Machine-learning estimates, not calculations

Q: What does ML-predicted r²SCAN+rVV10 give for BaMgF<sub>4</sub>(010)/RbBr(100)?
A: The W<sub>sep</sub> is 0.33 J/m^2.

Task: estimate the ML-predicted r²SCAN+rVV10 result for YH<sub>2</sub>(110)/cubic GaN(110) (remark: this method failed a lab check: work of separation).
Answer: W<sub>sep</sub> 1.8 J/m^2

Q: What does ML-predicted r²SCAN+rVV10 give for Fm-3m Rh(100) on Fm-3m NaBr(110) (remark: this method failed a lab check: work of separation)?
A: The W<sub>sep</sub> is 0.77 J/m^2.

Task: estimate the ML-predicted r²SCAN+rVV10 result for WSi<sub>2</sub>(001)/RuO<sub>2</sub>(101).
Answer: W<sub>sep</sub> 3.33 J/m^2

Q: What does ML-predicted r²SCAN+rVV10 give for Cu(111)/SrAu<sub>2</sub>O<sub>4</sub>(110) (remark: this method failed a lab check: work of separation)?
A: The W<sub>sep</sub> is 2.57 J/m^2.

Task: estimate the ML-predicted r²SCAN+rVV10 result for the Sc(0001)–Hf-terminated SrHfO<sub>3</sub>(101) interface (remark: this method failed a lab check: a work of adhesion's change between two substrates).
Answer: W<sub>sep</sub> 1.95 J/m^2

Q: What does ML-predicted r²SCAN+rVV10 give for hexagonal MoS<sub>2</sub>(0001)/PtF<sub>4</sub>(100)?
A: The W<sub>sep</sub> is 0.51 J/m^2.

Task: estimate the ML-predicted r²SCAN+rVV10 result for Ni<sub>3</sub>Ge(100)/BaBr<sub>2</sub>(100) (remark: this method failed a lab check: work of separation).
Answer: W<sub>sep</sub> 1.04 J/m^2